Formula	Symmetry	Case	Method	Remark	VBM depth below vacuum [eV]
Ba3P2O2S6	P-3m1	(0001) surface	ML-r2SCAN+rVV10	-	4.81
BaCaMn$_2$O$_6$(10$\bar{1}$0)	P6$_3$/mmc	-	ML-r2SCAN+U	-	4.49
CsZnGaS3	C222	(101) surface	ML-r2SCAN meta-GGA	-	5.37
Rb$_3$Hf(O$_2$)$_4$(101)	I$\bar{4}$2m	-	ML-r2SCAN meta-GGA	-	3.62
C$_{16}$H$_{11}$OCl(010)	P1	-	ML-r2SCAN meta-GGA	-	5.13
Pr$_2$SeO$_2$(112)	Pnma	-	ML-r2SCAN meta-GGA	4f levels left out	4.50
LiMnFeO$_4$(101)	Imma	-	ML-r2SCAN meta-GGA	-	4.55
Na$_4$SO$_5$(010)	P$\bar{1}$	-	ML-r2SCAN+U	-	4.16